Surrogate-model predictions

estimated HSE06 gives Al on Ga's site next to Y on In's site in CuAu-I ordered InGaAs2 (an ordered alloy) a binding energy of the neutral pair of -0.06 eV. ML-estimated HSE06 predicts that the Ta_Ge-W_Ge complex in alpha-quartz GeO2 (P3121) has a binding energy of the +2 complex of -0.35 eV. estimated HSE06 gives Ba on W's site next to a vacancy of S in 2H-WS2 (P63/mmc) a neutral binding energy of 1.67 eV. ML-predicted HSE06 predicts that the W_Hf substitutional defect adjacent to the C-on-O substitution in baddeleyite-type HfO2 has a binding energy of the -3 complex of -0.04 eV. estimated HSE06 gives the Be_In-W_In complex in bixbyite In2O3 (Ia-3) a binding energy, neutral complex from neutral partners of 2.91 eV. estimated HSE06 gives a complex of Y occupying one Ce site and one Sn atom in place of a host Ce atom at nearest-neighbour separation in cubic CeO2 a binding energy associated with Sn_Ce(0) + Y_Ce(+1) → Sn_Ce–Y_Ce(+1) of 0.54 eV. ML-estimated HSE06 predicts that a nearest-neighbor pair of P substituting for Ga and Lu on the Ga site in monoclinic Ga2O3 has a E_B (neutral) of 0.34 eV. surrogate HSE06 gives Ga at an O site paired with Sr at a Cu site in Cu2O (Pn-3m) a binding energy (positive if they attract) (Ga_O(-1) + Sr_Cu(+1) → Ga_O–Sr_Cu(0)) of 1.08 eV. ML-HSE06 gives Be on the Y site paired with Ti on the Y site in cubic Y2O3 (Ia-3) a binding energy (positive if they attract) (Be_Y(0) + Ti_Y(+1) → Be_Y–Ti_Y(+1)) of 0.55 eV. estimated HSE06 gives the Zn_Be-Cu_i pair in wurtzite BeO a binding energy for all-neutral constituents of 0.9 eV. ML-predicted HSE06 predicts that a nearest-neighbor pair of strontium substituting for calcium and silicon at a calcium site in CaF2 (Fm-3m) has a binding energy (positive if they attract) (Si_Ca(-2) + Sr_Ca(0) + 2 e⁻ → Si_Ca–Sr_Ca(-4)) of 0.45 eV. ML-predicted HSE06 predicts that a Cd atom occupying a Si site beside Ca replacing a Si atom in β-Si3N4 has a defect-pair binding energy for Ca_Si(0) + Cd_Si(0) → Ca_Si–Cd_Si(0) of 1.3 eV.